Estimates, from a fitted model

# ML-estimated linear thermal expansion coefficient [10⁻⁶/K]; ML-estimated atomic volume [Å³]; ML-estimated enthalpy of formation from the elements [eV/atom]
SiRuO₄ is 5.6 10.44 -2.05
CsN₁₀ is 38 16.38 0.36
LuGe₁₂ is 12 20.1 -0.11
La₀.₂₅Pr₀.₇₅B₆ is 6.0 10.20 -0.51
AgZn₂InS₄ (#216) is 6.7 21.8 -0.76
NdBe₁₅Pd₄ is 10 10.72 -0.35
Dy₃Si₀.₅Sn₀.₅ (#140) is 11 27.6 -0.56
Rb₃Er₃P₄O₁₆ is 14 14.88 -3.13